| Crystal | Method | Remark | Density [g/cm3] |
|---|---|---|---|
| Fe$_{0.42}$Co$_{0.4}$B$_{0.18}$ glass | ML-r²SCAN | a learned potential made the glass | 7.87 |
| amorphous Nb$_{0.44}$Si$_{0.44}$Zr$_{0.12}$O$_{2.22}$ | ML-r2SCAN+rVV10 | a learned potential made the glass | 3.44 |
| Fe$_{0.56}$Co$_{0.27}$B$_{0.11}$P$_{0.06}$ glass | ML-r²SCAN | a learned potential made the glass | 7.63 |
| amorphous Zn$_{0.62}$Si$_{0.18}$W$_{0.16}$Ga$_{0.04}$O$_{1.52}$ | ML-r2SCAN+rVV10 | a learned potential made the glass | 5.24 |
| amorphous Te65La30Al5 oxide | ML-r2SCAN+rVV10 | a learned potential made the glass | 5.54 |
| amorphous Al$_{0.5}$Hf$_{0.25}$Si$_{0.25}$O$_{1.75}$ | ML-r2SCAN+rVV10 | a learned potential made the glass | 4.72 |
| amorphous Zr$_{0.41}$Hf$_{0.33}$Al$_{0.26}$O$_{1.87}$ | ML-r2SCAN+rVV10 | a learned potential made the glass | 6.44 |
| amorphous Sb$_{0.54}$Se$_{0.37}$S$_{0.09}$ | ML-r2SCAN+rVV10 | a learned potential made the glass | 5.35 |